Surrogate-model predictions

{"compound": "wurtzite AlN", "space_group": "P6₃mc", "system": "Mn_{Al}-Nᵢ pair", "method": "ML-estimated HSE", "remark": "shallow levels aren't counted", "ε(-2/-4) − E_v [eV]": 5.47}